Estimated by a model fitted to DFT

{"compound": "zinc-blende gallium monoarsenide", "system": "Ga_As–Kᵢ center", "method": "ML-predicted HSE06", "pairing energy for Ga_As⁰ + Kᵢ⁺¹ -> (Ga_As–Kᵢ)⁺¹ (> 0 is attractive) [eV]": 0.32}
{"compound": "polar orthorhombic hafnium(IV) oxide", "space_group": "Pca2₁, No. 29", "system": "As_Hf–Sn_Hf center", "method": "ML-HSE06", "pairing energy for neutral defects (> 0 is attractive) [eV]": 0.2}
{"compound": "4H-carborundum", "system": "V_C–Kᵢ center", "method": "surrogate HSE06", "pairing energy for neutral defects (> 0 is attractive) [eV]": 2.49}
{"compound": "diamond cubic Si", "space_group": "Fd-3m", "system": "Pd on Si's site next to interstitial O", "method": "estimated HSE06", "pairing energy for Pd_Si⁰ + Oᵢ⁰ -> (Pd_Si–Oᵢ)⁰ (> 0 is attractive) [eV]": 0.57}
{"compound": "ordered Hf₀.₅Zr₀.₅O₂", "space_group": "Pc, No. 7", "system": "Ag_Hf–Oᵢ center, an ordered alloy", "method": "estimated HSE06", "pairing energy for Ag_Hf⁻¹ + Oᵢ⁰ -> (Ag_Hf–Oᵢ)⁻¹ (> 0 is attractive) [eV]": 1.14}
{"compound": "alpha-quartz SiO2", "space_group": "P3221", "system": "interstitial Na next to interstitial Si", "method": "ML-HSE06", "pairing energy for Naᵢ⁺¹ + Siᵢ⁺² -> (Naᵢ–Siᵢ)⁺³ (> 0 is attractive) [eV]": -1.74}
{"compound": "Si₂N₂O (disilicon dinitride oxide)", "space_group": "Cmc2₁, No. 36", "system": "Be_Si–Hᵢ center", "method": "ML-estimated HSE06", "pairing energy for Be_Si⁻² + Hᵢ⁻¹ -> (Be_Si–Hᵢ)⁻³ (> 0 is attractive) [eV]": -1.11}
{"compound": "h-boron nitride", "space_group": "P6₃/mmc, No. 194", "system": "O_N–Kᵢ center", "method": "ML-HSE06", "pairing energy for neutral defects (> 0 is attractive) [eV]": 2.35}
{"compound": "monoclinic zirconium(IV) oxide", "space_group": "P2₁/c, No. 14", "system": "Mg_Zr–Sn_Zr center", "method": "surrogate HSE06", "pairing energy for Mg_Zr⁻² + Sn_Zr⁰ -> (Mg_Zr–Sn_Zr)⁻² (> 0 is attractive) [eV]": 0.12}
{"compound": "alpha-quartz germanium(IV) oxide", "system": "Be_Ge–P_Ge center", "method": "ML-predicted HSE06", "pairing energy for Be_Ge⁰ + P_Ge⁺¹ -> (Be_Ge–P_Ge)⁺¹ (> 0 is attractive) [eV]": 0.58}
{"compound": "alpha-SnO", "space_group": "P4/nmm", "system": "C on O's site next to K on Sn's site", "method": "ML-predicted HSE06", "pairing energy for neutral defects (> 0 is attractive) [eV]": 0.49}
{"compound": "InGaZnO4", "space_group": "P2/m", "system": "La on In's site next to Se on O's site, an ordered alloy", "method": "ML-HSE06", "pairing energy for La_In⁰ + Se_O⁰ -> (La_In–Se_O)⁰ (> 0 is attractive) [eV]": -0.03}
{"compound": "zinc-blende SiGe", "space_group": "F-43m", "system": "B on Si's site next to Be on Si's site, an ordered alloy", "method": "ML-estimated HSE06", "pairing energy for EF at the CBM (> 0 is attractive) [eV]": -0.69}
{"compound": "α-aluminum(III) oxide", "space_group": "R3̄c, No. 167", "system": "Be_Al–Ca_Al center", "method": "estimated HSE06", "pairing energy for Be_Al⁰ + Ca_Al⁰ -> (Be_Al–Ca_Al)⁰ (> 0 is attractive) [eV]": 1.14}
{"compound": "wurtzite GaN", "space_group": "P63mc", "system": "Si on N's site next to interstitial Li", "method": "estimated HSE06", "pairing energy for Si_N⁻¹ + Liᵢ⁺¹ -> (Si_N–Liᵢ)⁰ (> 0 is attractive) [eV]": 0.75}
{"compound": "diamond-cubic germanium", "space_group": "Fd3̄m, No. 227", "system": "Liᵢ–Mnᵢ center", "method": "ML-predicted HSE06", "pairing energy for Liᵢ⁺¹ + Mnᵢ⁰ + e⁻ -> (Liᵢ–Mnᵢ)⁰ (> 0 is attractive) [eV]": 0.38}
{"compound": "β-trisilicon tetranitride", "system": "La_Si–Si_N center", "method": "ML-predicted HSE06", "pairing energy for La_Si⁺¹ + Si_N⁺¹ -> (La_Si–Si_N)⁺² (> 0 is attractive) [eV]": 3.45}
{"compound": "ceria (CeO2)", "space_group": "Fm-3m", "system": "N on O's site next to Se on O's site", "method": "estimated HSE06", "pairing energy for neutral defects (> 0 is attractive) [eV]": 0.52}
{"compound": "β-Ga2O3", "space_group": "C2/m", "system": "In on Ga's site next to Mo on Ga's site", "method": "ML-predicted HSE06", "pairing energy for neutral defects (> 0 is attractive) [eV]": 0}
{"compound": "wurtzite zinc monoxide", "space_group": "P6₃mc, No. 186", "system": "indium substitutional on zinc adjacent to interstitial vanadium", "method": "ML-predicted HSE06", "pairing energy for neutral defects (> 0 is attractive) [eV]": -0.35}
{"compound": "cubic boron monoarsenide", "space_group": "F4̄3m, No. 216", "system": "N_As–N_As center", "method": "surrogate HSE06", "pairing energy for N_As⁻¹ + N_As⁰ -> (N_As–N_As)⁻¹ (> 0 is attractive) [eV]": 0.26}
{"compound": "2H-tungsten(IV) selenide", "system": "B_W–Ta_W center", "method": "ML-estimated HSE06", "pairing energy for EF at the VBM (> 0 is attractive) [eV]": 0.46}
{"compound": "alpha-beryllium monoxide", "system": "Cl_O–Te_O center", "method": "ML-HSE06", "pairing energy for Cl_O⁺¹ + Te_O⁺¹ -> (Cl_O–Te_O)⁺² (> 0 is attractive) [eV]": 0}
{"compound": "bixbyite diindium trioxide", "space_group": "Ia3̄, No. 206", "system": "As_O–F_O center", "method": "ML-HSE06", "pairing energy for As_O⁺³ + F_O⁺¹ -> (As_O–F_O)⁺⁴ (> 0 is attractive) [eV]": -0.66}